Surrogate-model predictions

Q: What does ML-HSE06 give for Ge on Si's site next to Ni on Si's site in diamond cubic Si (Fd-3m)?
A: The E_bind for neutral defects (positive if bound) is 0.12 eV.

Q: What does ML-estimated HSE06 give for vanadium at an interstitial site next to a substitutional chlorine impurity at the silicon site in 4H-silicon carbide?
A: The E_bind for Cl_Si^{0} + vanadium_i^{0} → (Cl_Si-vanadium_i)^{0} (positive if bound) is 2.95 eV.

Task: estimate the ML-predicted HSE06 result for In on Hf's site next to Ta on Hf's site in HfO2 (Pca21).
Answer: E_bind for In_Hf^{-1} + Ta_Hf^{-1} → (In_Hf-Ta_Hf)^{-2} (positive if bound) -0.1 eV